Predictions of a model fitted to DFT (not first-principles results)

When tetragonal Hf3Si2(100)/cubic calcium oxide (100) is calculated with ML-r²SCAN+rVV10 with HSE06 band edges (remark: this method failed a lab check), the Schottky barrier Φn is 1.1 eV.
When hexagonal Hf5Si3(10-10)/M'-type gadolinium tantalate (001) is calculated with ML-r²SCAN+rVV10 with HSE06 band edges (remark: this method failed a lab check; 4f levels left out), the Schottky barrier Φn is 1.1 eV.
When tetragonal zirconium monosulfide (001)/rhombohedral RbTbSe2(0001) is calculated with ML-r²SCAN+rVV10 with HSE06 band edges (remark: this method failed a lab check; 4f levels left out), the Schottky barrier Φn is 2.5 eV.
When trigonal silver subfluoride (10-10)/trigonal hafnium disulfide (0001) is calculated with ML-r²SCAN+rVV10 with HSE06 band edges (remark: this method failed a lab check), the Schottky barrier Φn is 0.2 eV.
When cubic lanthanum hexaboride (111)/rhombohedral calcium uranate (01-12) is calculated with ML-r²SCAN+rVV10 with HSE06 band edges (remark: this method failed a lab check), the Schottky barrier Φn is 0.6 eV.
When CuAu-I-type platinum manganese (001)/rhombohedral RbTmO2(0001) is calculated with ML-r²SCAN+rVV10 with HSE06 band edges (remark: this method failed a lab check; 4f levels left out), the Schottky barrier Φn is 4.4 eV.
We ran ML-r²SCAN+rVV10 with HSE06 band edges on orthorhombic SrSn(111)/hexagonal boron nitride (0001) (remark: this method failed a lab check) and found that its Schottky barrier Φn is 1.7 eV.
When tetragonal tin(110)/cubic indium phosphide (100) is calculated with ML-r²SCAN+rVV10 with HSE06 band edges (remark: this method failed a lab check), the Schottky barrier Φn is 0.5 eV.
We ran ML-r²SCAN+rVV10 with HSE06 band edges on P-6m2 WC(10-10) on C2/c ZnSiO3(110) (remark: this method failed a lab check) and found that its Schottky barrier Φn is 2.1 eV.
When P21/m MoTe2(001) on Fm-3m SrO(100) is calculated with ML-r²SCAN+rVV10 with HSE06 band edges (remark: this method failed a lab check), the Schottky barrier Φn is 3.8 eV.
We ran ML-r²SCAN+rVV10 with HSE06 band edges on hexagonal YGa2(10-11)/rhombohedral sodium yttrium sulfide (10-14) (remark: this method failed a lab check) and found that its Schottky barrier Φn is 0.6 eV.
We ran ML-r²SCAN+rVV10 with HSE06 band edges on P21/m HfTe3(001) on Fm-3m CaSe(100), fit 2 (remark: this method failed a lab check) and found that its Schottky barrier Φn is 2.6 eV.
When hexagonal niobium nitride (10-12)/rhombohedral NaRhO2(10-14), lattice match 3 is calculated with ML-r²SCAN+rVV10 with HSE06 band edges (remark: this method failed a lab check), the Schottky barrier Φn is 1.5 eV.
We ran ML-r²SCAN+rVV10 with HSE06 band edges on cubic NiMnSb(100)/trigonal BaMg2Bi2(0001) (remark: this method failed a lab check) and found that its Schottky barrier Φn is 0.4 eV.
We ran ML-r²SCAN+rVV10 with HSE06 band edges on B35 CoSn(10-10)/silica(100) (P41212) (remark: this method failed a lab check) and found that its Schottky barrier Φn is 3.7 eV.
We ran ML-r²SCAN+rVV10 with HSE06 band edges on face-centered cubic rhodium(111)/cubic calcium fluoride (110) (remark: this method failed a lab check) and found that its Schottky barrier Φn is 4.2 eV.